Surrogate-model predictions

According to ML-r2SCAN+rVV10, a BeS(110) (F-43m)/Si2N2O(010) (Cmc21) junction has an ideal work of separation of 1.93 J m-2. At the ML-r2SCAN+rVV10 level, a Co2MnSn(100) (Fm-3m)/SnF3(100) (Fm-3m) junction (remark: this method failed a lab check: work of separation) shows an ideal work of separation of 1.29 J m-2. According to ML-r2SCAN+rVV10, Pmmn Cu3Sn(100) on P42/m La2Pd2O5(110) (remark: this method failed a lab check: work of separation) has an ideal work of separation of 1.34 J m-2. At the ML-r2SCAN+rVV10 level, a LiGa(111) (Fd-3m)/LaRh2(110) (Fd-3m) junction shows an ideal work of separation of 2.3 J m-2. According to ML-r2SCAN+rVV10, a Gd2BiO2(001) (I4/mmm)/ZnGa2Te4(100) (I-4) junction (remark: this method failed a lab check: work of separation) has an ideal work of separation of 1.57 J m-2. At the ML-r2SCAN+rVV10 level, a BeO(10-10) (P63mc)/MgF2(110) (P42/mnm) junction shows an ideal work of separation of 0.64 J m-2. According to ML-r2SCAN+rVV10, a ZnS(110) (F-43m)/Mg3Nb6O11(11-20) (P-3m1) junction has an ideal work of separation of 1.07 J m-2. According to ML-r2SCAN+rVV10, a WN(0001) (P-6m2)/NbIr(100) (P4/mmm) junction has an ideal work of separation of 6.03 J m-2.